- CrB-type TaB(010)/cubic RuTe2(111): ML-r2SCAN+rVV10 with HSE06 band edges (remark: this method failed a lab check) electron barrier -0.44 eV
- cubic HfW2(110)/rhombohedral CdCl2(0001): ML-r2SCAN+rVV10 with HSE06 band edges (remark: this method failed a lab check) electron barrier 0.38 eV
- D019 Ti3Al(0001)/rhombohedral Bi2Te3(0001): ML-r2SCAN+rVV10 with HSE06 band edges (remark: this method failed a lab check) electron barrier -0.68 eV
- cubic TmMg(110)/rhombohedral InF3(01-12): ML-r2SCAN+rVV10 with HSE06 band edges (remark: this method failed a lab check; 4f levels left out) electron barrier -0.14 eV
- MAX-phase Zr2InN(0001)/cubic SrS(100): ML-r2SCAN+rVV10 with HSE06 band edges (remark: this method failed a lab check) electron barrier 0.12 eV
- hexagonal MoC(11-20)/trigonal SrMg2As2(0001), coincidence cell 3: ML-r2SCAN+rVV10 with HSE06 band edges (remark: this method failed a lab check) electron barrier 0.57 eV
- tetragonal TiAl3(001)/tetragonal AgTaF6(001): ML-r2SCAN+rVV10 with HSE06 band edges (remark: this method failed a lab check) electron barrier 0.97 eV
- tetragonal TiAl(101)/trigonal Er2O2Se(01-11): ML-r2SCAN+rVV10 with HSE06 band edges (remark: this method failed a lab check; 4f levels left out) electron barrier 0.85 eV
- monoclinic Pt6Si5(001)/sodalite-type Ca4Al6O13(100): ML-r2SCAN+rVV10 with HSE06 band edges (remark: this method failed a lab check) electron barrier 1.94 eV
- rhombohedral NiS(11-20)/orthorhombic BaZnF4(010): ML-r2SCAN+rVV10 with HSE06 band edges (remark: this method failed a lab check) electron barrier 3.19 eV
- cubic CoSi(100)/orthorhombic Na2PtO2(011): ML-r2SCAN+rVV10 with HSE06 band edges (remark: this method failed a lab check) electron barrier 1.65 eV
- cubic YPd3(110)/orthorhombic MgSiN2(100), coincidence cell 2: ML-r2SCAN+rVV10 with HSE06 band edges (remark: this method failed a lab check) electron barrier 3.26 eV